Machine-learning estimates for real and hypothetical materials

formula  symmetry  system  method  remark  result
amorphous Zn47Si44Hf9 oxide  -  -  ML-r2SCAN+rVV10  a learned potential made the glass  mass per unit volume 4.36 g cm⁻³
BaCr2Ga3Fe2O14  P1  -  ML-r²SCAN  -  hole effective mass m<sub>p</sub>* 6.3 m_0
B<sub>6</sub>As(01-12) (R-3m) with a CaZnF<sub>4</sub>(101) (I4<sub>1</sub>/a) overlayer  -  -  ML-r2SCAN+rVV10 with HSE06 band edges  -  valence band offset E<sub>v</sub>(CaZnF<sub>4</sub>) − E<sub>v</sub>(B<sub>6</sub>As) -4.22 eV
zinc-blende vanadium arsenide  -  -  ML-r2SCAN+rVV10  without LO-TO splitting  highest-frequency Γ mode without LO–TO splitting 298 cm-1
AlAs–In<sub>0.1875</sub>Ga<sub>0.8125</sub>As<sub>0.3125</sub>P<sub>0.6875</sub> heterointerface, coherently strained to (110)-oriented AlAs  -  -  ML-HSE06 with spin–orbit coupling  this method failed a lab check  conduction band offset E<sub>c</sub>(In<sub>0.1875</sub>Ga<sub>0.8125</sub>As<sub>0.3125</sub>P<sub>0.6875</sub>) − E<sub>c</sub>(AlAs) -0.01 eV
Rb4Ce3USe8  R-3m  -  ML-r2SCAN+rVV10  -  ΔE<sub>f</sub> -1.91 eV per atom
LuAuO<sub>2</sub>  R-3m, rhombohedral  -  ML-r²SCAN  -  direction-averaged phonon thermal conductivity of the isotopically pure crystal at 300 K from the Boltzmann transport equation with r2SCAN 11.8 W/(m K)
Bi<sub>6</sub>Si<sub>3</sub>TeO<sub>18</sub>  P1, triclinic  Bi vacancy, at the chemical potential limit most favorable to the defect  ML-r2SCAN with HSE06 band edges  further charges may be stable  defect formation energy at mid-gap 2.55 eV
Sr<sub>2</sub>Al<sub>6</sub>InCu<sub>6</sub>  Amm2, orthorhombic  -  ML-r²SCAN  -  compression modulus 82 GPa
NiSi<sub>2</sub> in contact with Ge(111)  -  -  ML-r2SCAN with HSE06 band edges  this method failed a lab check  n-type SBH 0.61 eV
ordered ZnSe<sub>0.75</sub>S<sub>0.25</sub>  R3m, rhombohedral  S-site N  ML-HSE  further charges may be stable  (1−/0) level relative to the valence band maximum 0.09 eV
Al<sub>2</sub>SiO<sub>5</sub>  Pnnm, orthorhombic  interstitial Mn atom  an ML model of the study of a defect (r2SCAN, against HSE06's band edges)  further charges may be stable  E<sub>form</sub> (mid-gap Fermi level, growth conditions favoring the defect) 1.70 eV
Sb<sub>2</sub>O(10-11) surface  R-3m, rhombohedral  -  ML-r2SCAN+rVV10  -  work function Φ 4.56 eV
BaZr0.5Sn0.5O3/LaYO3 on KTaO3(001)  -  -  an ML model of a dielectric-dependent hybrid with spin–orbit coupling  this method failed a lab check  conduction band offset E<sub>c</sub>(LaYO<sub>3</sub>) − E<sub>c</sub>(BaZr<sub>0.5</sub>Sn<sub>0.5</sub>O<sub>3</sub>) 0.74 eV
Er2BiO2  I4/mmm  -  ML-r²SCAN  -  modulus of rigidity (G) 38.7 GPa
Zr<sub>2</sub>PtO<sub>6</sub>  C2/m, monoclinic  -  ML-r²SCAN  -  ΔE<sub>f</sub> -2.61 eV per atom
Ba3Ge4O6  Iba2  -  ML-r²SCAN  -  estimated E<sub>gap</sub> 0.40 eV
TiO2  Pnma  (112) surface  ML-r²SCAN  -  surface energy σ 0.73 J m⁻²
ordered In<sub>0.5</sub>Ga<sub>0.5</sub>Cl<sub>2</sub>(210) surface  Pnma, orthorhombic  from the bulk band edges  ML-r2SCAN+rVV10  -  ionization energy 7.08 eV
SrGe2O5  P212121  -  ML-r²SCAN  -  average linear thermal expansivity at T = 300 K 8.3 ppm/K
La<sub>2</sub>SiO<sub>5</sub>(010) (P2<sub>1</sub>/c) with a BaMgF<sub>4</sub>(010) (Cmc2<sub>1</sub>) overlayer  -  -  ML-r2SCAN+rVV10 with HSE06 band edges  -  valence band offset E<sub>v</sub>(BaMgF<sub>4</sub>) − E<sub>v</sub>(La<sub>2</sub>SiO<sub>5</sub>) -3.14 eV
amorphous Si-H (28 at.% H, balance Si, ρ = 2.115 g/cm³)  -  -  ML-r²SCAN  a learned potential made the glass  static relative permittivity ε<sub>r</sub> 12.9
ZnGaAlSe<sub>4</sub>(102) surface  I-4, tetragonal  -  ML-r2SCAN+rVV10  -  surface energy σ 0.67 J m⁻²
Pt(110) (Fm-3m) on Rb<sub>2</sub>SnCl<sub>6</sub>(110) (Fm-3m)  -  -  ML-r2SCAN+rVV10  this method failed a lab check  work of separation 0.76 J m⁻²